Estimates from a network trained on simulations for possibly hypothetical materials.

According to ML-r2SCAN+rVV10, amorphous Ge25S41Te34 (remark: a learned potential made the glass) has a formation energy per atom of -0.13 eV per atom.
According to ML-r2SCAN+rVV10, amorphous Si50Al35Ca15 oxynitride with 23% N (remark: a learned potential made the glass) has a formation energy per atom of -2.66 eV per atom.
At the ML-r2SCAN+rVV10 level, amorphous Nb64Al36 oxide (remark: a learned potential made the glass) shows a formation energy per atom of -2.95 eV per atom.
According to ML-r2SCAN+rVV10, amorphous Al$_{24}$Ba$_{73}$H$_{3}$ (2.197 g/cc) (remark: a learned potential made the glass) has a formation energy per atom of -0.07 eV per atom.
According to ML-r2SCAN+rVV10, amorphous Ti44Ge30La16Al10 oxide (remark: a learned potential made the glass) has a formation energy per atom of -2.90 eV per atom.
According to ML-r2SCAN, amorphous Mo$_{35}$W$_{57}$Zn$_{8}$ (remark: a learned potential made the glass) has a formation energy per atom of 0.40 eV per atom.
According to ML-r2SCAN+rVV10, amorphous Sn$_{0.87}$Al$_{0.13}$O$_{x}$N$_{y}$ (N/(N+O) = 0.5) (remark: a learned potential made the glass) has a formation energy per atom of -1.02 eV per atom.
At the ML-r2SCAN+rVV10 level, amorphous Hf$_{0.58}$Zr$_{0.32}$Si$_{0.1}$O$_{2}$ (remark: a learned potential made the glass) shows a formation energy per atom of -3.63 eV per atom.
According to ML-r2SCAN+rVV10, amorphous P$_{11}$Sb$_{43}$Si$_{13}$Te$_{33}$ (remark: a learned potential made the glass) has a formation energy per atom of 0.07 eV per atom.
According to ML-r2SCAN, amorphous Bi$_{62}$Cu$_{38}$ (remark: a learned potential made the glass) has a formation energy per atom of 0.20 eV per atom.
At the ML-r2SCAN+rVV10 level, amorphous Ge38Si34Sn28 oxide (remark: a learned potential made the glass) shows a formation energy per atom of -2.09 eV per atom.
At the ML-r2SCAN+rVV10 level, amorphous B$_{2}$O$_{3}$-SnO$_{2}$-Ga$_{2}$O$_{3}$-Y$_{2}$O$_{3}$ (26.7 mol% B$_{2}$O$_{3}$, 12.6 mol% Ga$_{2}$O$_{3}$ and 8.9 mol% Y$_{2}$O$_{3}$, balance SnO$_{2}$) (remark: a learned potential made the glass) shows a formation energy per atom of -2.28 eV per atom.